Machine-learning estimates, not calculations

| Compound | Theory | Remark | Result |
|---|---|---|---|
| Mg(10$\bar{1}$0)/NiTe$_2$(0001) interface | ML-predicted r²SCAN+rVV10 | - | separation work 1.09 J/m2 |
| Fm-3m Al(110) on Pmmn Cu3Al(100) | ML-predicted r²SCAN+rVV10 | - | separation work 2.35 J/m2 |
| TiSi(001)/α-W(110) interface | ML-predicted r²SCAN+rVV10 | - | separation work 3.98 J/m2 |
| I4/mmm Pt2Si(100) on P4/nmm BiOCl(001) | ML-predicted r²SCAN+rVV10 | this method failed a lab check: work of separation | separation work 0.43 J/m2 |
| Bi(01$\bar{1}$2)/Sn(110) interface | ML-predicted r²SCAN+rVV10 | - | separation work 0.84 J/m2 |
| P-3m1 BaMg2Bi2(0001) on Pm-3m CsPbBr3(100) | ML-predicted r²SCAN+rVV10 | - | separation work 0.64 J/m2 |
| NiAs(10$\bar{1}$0)/BeSe(100) interface | ML-predicted r²SCAN+rVV10 | this method failed a lab check: work of separation | separation work 0.58 J/m2 |
| TaO$_2$(110)/PtF$_4$(010) interface | ML-predicted r²SCAN+rVV10 | this method failed a lab check: work of separation | separation work 3.36 J/m2 |
| Pm-3m TbMg(111) on I4/mmm Mn3Ga(001) | ML-predicted r²SCAN+rVV10 | - | separation work 2.39 J/m2 |
| TiAl(101) in contact with tungsten carbide-type TaN(10$\bar{1}$0) | ML-predicted r²SCAN+rVV10 | this method has passed no lab check, and failed one on pairs that react | ideal work of separation (W$_{sep}$) 3.05 J/m2 |
| P4/mmm Ba2Nb5O9(001) on Im-3m Cr(100) | ML-predicted r²SCAN+rVV10 | - | separation work 3.01 J/m2 |
| FeCo(110)/BaS$_3$(100) interface | ML-predicted r²SCAN+rVV10 | this method failed a lab check: work of separation | separation work 2.65 J/m2 |
| Ta$_2$GaC(0001)/K$_2$Se(111) interface | ML-predicted r²SCAN+rVV10 | this method failed a lab check: work of separation | separation work 0.51 J/m2 |
| Ni(111)/AuZn(111) interface | ML-predicted r²SCAN+rVV10 | - | separation work 3.06 J/m2 |
| Sr$_3$GaN$_3$(0001)/SnSe$_2$(0001) interface | ML-predicted r²SCAN+rVV10 | - | separation work 0.62 J/m2 |
| TiO(201)/PtCoO$_2$(01$\bar{1}$2) interface | ML-predicted r²SCAN+rVV10 | - | separation work 3 J/m2 |